Neural-network predictions for known or invented materials:

According to ML-DFT-r2SCAN, C1 Cr2 Ga2 (Aea2, orthorhombic) has a phonon-limited resistivity at 300 K of 49 μΩ cm.